Machine-learning estimates for materials that may not exist:

At the ML-PBEsol level, Ba₆Sr₃Sc₁₂BiPt₁₈ (space group Pmmm) shows a magnetic moment per atom of 0.000 Bohr magnetons per atom.
According to ML-r²SCAN, SrAuZn₂Ga (space group P1) has a universal anisotropy factor AU of 1.42.
According to ML-r²SCAN+rVV10, a tetragonal protactinium (112)/hexagonal hafnium (0001) junction has a work function difference (Pa minus Hf) of -0.96 eV.
At the ML-r²SCAN level, LaNpN₂ (space group Pnma) shows an Im ε_inter at ħω = 1 eV of 13.9.
At the ML-r²SCAN0 level, RbBa₂Sr₄Ca₂H₅S₆ (space group I4/mmm) shows a predicted minimum direct energy gap of 4.68 eV.
According to ML-r²SCAN and HSE06, Rb₆CaSi₂O₈ (space group P1̄) has an electronic polarisability of 26.5 Å³ per formula unit.
At the ML-r²SCAN+rVV10 shifted to the HSE06 gap level, P₂H₂₅C₄₅S₃ (space group P2₁/c) shows a direct optical absorption coefficient α at λ = 589 nm of 5.4 per μm.
At the ML-r²SCAN level, U₂PtC₂ (space group I4/mmm) shows a transverse wave speed cT of 2.12 km s⁻¹.
At the ML-r²SCAN level, Sc₄RhAg₁₂ (space group Im3̄m) shows a ρλ of 19.0 ×10⁻¹⁶ Ω m².
According to ML-r²SCAN, CoPdAg6 (space group P4/mmm) has a σ_abs/V for a small spherical nanoparticle in water at λ = 400–700 nm of 24.2 μm²/μm³.
At the ML-r²SCAN level, La₆In₂Cu₇Sn₂ (space group P3̄1m) shows an average speed of sound of 2.16 km s⁻¹.
At the ML-r²SCAN level, SiWRhIr (space group I4̄m2) shows a C12 of 240 GPa.
At the ML-r²SCAN level, Ta₃V₃C (space group Fd3̄m) shows a 650 nm reflectance of 59.6 %.
According to ML-r²SCAN shifted to the HSE06 gap, K₂Ti(NH₂)₆ (space group R3̄c) has a refractive index n in the crystallographic c direction at λ = 589 nm of 1.85.
At the ML-r²SCAN+rVV10 shifted to the HSE06 gap level, Na2CeHgSe4 (space group C2/c) shows a birefringence at 589 nm of 0.53.
According to ML-r²SCAN, CuAu₄Sn₄ (space group I4/mmm) has an ε1 at 633 nm of -24.7.